Predictions of a model fitted to DFT for known or invented materials:

ML-HSE06 predicts that Ta₁₅.₆Si₁₂.₂Y₅.₂Sc₁.₇O₄₈.₃N₁₇ glass (remark: a learned potential made the glass) has a predicted Eg including tail states of 3.7 eV.

ML-r2SCAN+rVV10 gives CoAl(110) on BaO-ended BaTiO3(001) (cubic perovskite structure) (remark: this method failed a lab check) a W_sep of 0.7 J/m2.

ML-HSE06 gives a MgMoO₄(011) slab [No. 13] (from the bulk band edges) an ionization potential (IP) of 7.9 eV.

ML-r²SCAN predicts that MgTi7Zn8Pt12 [P42/m] has a plasma energy ħω_p of 2.5 eV.

ML-HSE06 predicts that Cs₂MnSe₄Ti [No. 70] has a predicted energy band gap of 2.5 eV.

ML-r²SCAN predicts that Ba₆GaZn₅ [No. 65] has an incompressibility of 23 GPa.

ML-r²SCAN gives Fe on GaP(110) an interface energy of 3.4 J/m2.

ML-r²SCAN gives Ta3AlCS [P21/m] a plasma energy ħω_p of 3.2 eV.

ML-r2SCAN+rVV10 gives a MgSe₄Y₂(310) slab [No. 227] an ionization potential (IP) of 5.5 eV.

ML-r²SCAN gives Ag₃Pb₂S₆U [No. 12] an electron effective mass of 9 m₀.

ML-DD-RSH-CAM gives a vacant Cl site in Ag₅Cl₉Nb₂S₄ [No. 71] (remark: further charges may be stable) a (0/-) charge transition level above the VBM of 1.5 eV.

ML-PBEsol predicts that a C₂FePa(101) slab [No. 129] has an E_vac − EF of 3.4 eV.

ML-r²SCAN gives ErBi on CdSe(0001) an interface energy of -1.2 J/m2.

ML-r2SCAN+rVV10 with HSE06 band edges gives a film of cubic CoSi(100) on orthorhombic perovskite BaTiO₃(100) (remark: this method failed a lab check) an n-type SBH of 0.4 eV.

ML-r²SCAN gives Zr₂Cu on 4H-SiC(0001) an interface energy of 0.8 J/m2.

ML-r²SCAN gives La₂Pd₇ [No. 220] a formation enthalpy of -0.7 eV per atom.